Estimated by a model fitted to DFT

With surrogate HSE, we obtain for H at an interstitial site next to Mn at an interstitial site in silicon-I an Eb (positive = bound) for neutral defects of 2.22 eV. With estimated HSE, we obtain for a K-on-Hf substitution next to a N-on-O substitution in monoclinic hafnium oxide [P2_1/c] an Eb (positive = bound) for neutral defects of 3.85 eV. With surrogate HSE, we obtain for a Cl-on-C substitution next to a Te-on-Si substitution in 4H-silicon carbide [P6_3mc] an Eb (positive = bound) for neutral defects of 1.66 eV. Calculations on a Hf-on-Zr substitution next to antisite O on the Zr sublattice in baddeleyite (zirconia) with surrogate HSE (remark: shallow levels aren't counted) yield an ε(2-/3-) − Ev of 4.21 eV. Calculations on F at an interstitial site next to the N self-interstitial in wurtzite gallium nitride [P6_3mc] with surrogate HSE (remark: shallow levels aren't counted) yield an ε(-/2-) − Ev of 3.03 eV. With surrogate HSE, we obtain for a Ba-on-W substitution next to a Se-on-S substitution in 2H-tungsten disulfide (remark: shallow levels aren't counted) an Ec − ε(0/-) of 0.95 eV. With ML-HSE, we obtain for a Te-on-O substitution next to an Y-on-Si substitution in low quartz (silica) (remark: shallow levels aren't counted) an ε(0/-) − Ev of 3.92 eV. With ML-predicted HSE, we obtain for a Ge-on-Sn substitution next to a N-on-O substitution in cassiterite (tin dioxide) an Eb (positive = bound) for EF at the CBM of -0.04 eV.